A fitted model's guesses for known or invented materials.

InxGa1−xAs (x = 0.5)/InxAl1−xAs (x = 0.8125) heterojunction on InP(001) / ML-HSE06+SOC (remark: this method failed a lab check) / Ev(In0.5Ga0.5As) - Ev(In0.8125Al0.1875As): 0.02 eV
InP1−xSbx (x = 0.3125)/Al0.0625Ga0.9375As0.4375Sb0.5625 heterojunction on InP(001) / ML-HSE06+SOC (remark: this method failed a lab check) / Ev(InP0.6875Sb0.3125) - Ev(Al0.0625Ga0.9375As0.4375Sb0.5625): -0.09 eV